Crystal; Symmetry; Method; Result
orthorhombic Nd2CuSbTe5; Pnma; ML-r2SCAN+rVV10; static dielectric constant κ 38.6
tetragonal CaSc2Ga9; P4/mmm; ML-r2SCAN meta-GGA; shear modulus of elasticity 37.8 GPa